ML-DFT (r2SCAN) gives trigonal Cr3Rh2MgSb2 (P3m1, #156) an elastic modulus c12 of 89 GPa.

ML-r2SCAN+rVV10 predicts that monoclinic Ta3PtS8 (C2/c, #15) has an elastic modulus c12 of 22 GPa.